Machine-learning estimates, not calculations

- cubic diamond (C), (Sn_C + Be_i) complex: ML-predicted hybrid DFT (HSE06) (remark: shallow levels aren't counted) trap level E_t − E_v (1+/0) 3.21 eV
- alpha-GaN, (Sc_Ga + Cu_i) complex: estimated hybrid DFT (HSE06) binding energy of the complex (positive = bound) for Sc_Ga^0 + Cu_i^1+ ⇌ (Sc_Ga-Cu_i)^1+ 0.32 eV
- bixbyite In2O3 in Ia-3, Nb on In's site next to Te on O's site: ML-estimated hybrid DFT (HSE06) binding energy of the complex (positive = bound) for Nb_In^2+ + Te_O^4+ ⇌ (Nb_In-Te_O)^6+ -1.76 eV
- orthorhombic Si2N2O in Cmc21, tellurium diffusing interstitially, 2+ charge state: surrogate hybrid DFT (HSE06) migration barrier 0.99 eV
- orthorhombic HfO2 in Pca21, (Br_O + Fe_i) complex: ML-predicted hybrid DFT (HSE06) (remark: shallow levels aren't counted) trap level E_t − E_v (3+/2+) 2.54 eV
- hexagonal La2O3 in P-3m1, Sn on La's site next to Sn on La's site: ML-estimated hybrid DFT (HSE06) binding energy of the complex (positive = bound) for Sn_La^3- + Sn_La^1- ⇌ (Sn_La-Sn_La)^4- 0.14 eV
- low quartz (SiO2), (Zn_Si + Na_i) complex: ML-estimated hybrid DFT (HSE06) binding energy of the complex (positive = bound) for Zn_Si^1- + Na_i^1+ ⇌ (Zn_Si-Na_i)^0 1.64 eV
- 3C-SiC in F-43m, silicon-vacancy-assisted migration of silicon-site nitrogen, 2- charge state: estimated DFT (r2SCAN) migration barrier 5.4 eV
- h-BN, (Si_B + C_i) complex: estimated hybrid DFT (HSE06) binding energy of the complex (positive = bound) for Si_B^1+ + C_i^1+ ⇌ (Si_B-C_i)^2+ -0.76 eV
- Y3Al5O12 in Ia-3d, I migration by the interstitial mechanism, garnet, charge +3: estimated DFT (r2SCAN) migration barrier 1.54 eV
- wurtzite AlN, (Lu_Al + Zr_Al) complex: surrogate hybrid DFT (HSE06) binding energy of the complex (positive = bound) for Lu_Al^0 + Zr_Al^1+ ⇌ (Lu_Al-Zr_Al)^1+ 0 eV
- zincite (ZnO), (Nb_Zn + Sn_Zn) complex: surrogate hybrid DFT (HSE06) binding energy of the complex (positive = bound) for p-type limit, E_F = E_v -2.17 eV
- cubic Y2O3, (Fe_i + H_i) complex: ML-hybrid DFT (HSE06) (remark: shallow levels aren't counted) trap level E_t − E_v (2+/1+) 3.01 eV
- cubic ceria, Ga at the Ce position adjacent to Mn at the Ce position: estimated hybrid DFT (HSE06) binding energy of the complex (positive = bound) for neutral pair from neutral constituents 0.89 eV
- alpha-quartz GeO2 in P3121, (Mg_Ge + F_i) complex: ML-predicted hybrid DFT (HSE06) (remark: shallow levels aren't counted) trap level E_t − E_v (1-/2-) 3.43 eV
- beta-Ga2O3 in C2/m, N on O's site next to Nb on Ga's site: surrogate hybrid DFT (HSE06) binding energy of the complex (positive = bound) for neutral pair from neutral constituents 1.77 eV